Estimates, from a fitted model

For each compound: ML-estimated formation enthalpy [eV/atom]; ML-estimated Debye temperature [kelvin]
bromine(I) fluoride (BrF): -0.58 144
As9Pb12O20F29: -2.0 230
Zr(WO3)2: -2.6 490
GaW: -0.03 343
TiGe2Pt: -0.61 313
MnCu2 (Fd-3m, No. 227): -0.01 329
AlCl6Pr (R-3m, No. 166): -2.3 213
BaSeS3: -1.1 208
CuLi2SeO5: -1.4 429
CsBiF4: -2.6 191
TaGeO4: -2.5 491
TbBrO (P4/nmm, No. 129): -3.3 241
Bi2Te2Pt3: -0.33 130
Sc4Fe2Ge2MoO14: -2.7 526
NaNdGeO4: -2.8 409
CuAsO: -0.64 266
Cs3PCl4O2: -2.1 131
CuF4Li2: -2.6 456
Ir3O: -0.01 311
Cs8Te6Ge: -1.1 101
LiPrSe2: -1.9 246
ZnP: -0.30 380
TmFeSiO5: -3.0 531
ZrSb (P63/mmc, No. 194): -0.9 295
CsTaTe3: -0.73 120
SBr4: -0.13 116
Ce0.04Sm0.96CoO2.982: -2.6 473
Ca3Te2Se: -2.0 267
ScTlPtSe3: -1.0 177
Ca12Sn3N4: -0.9 372
Cr4O5: -2.2 569
SrBaTe2F12: -3.0 246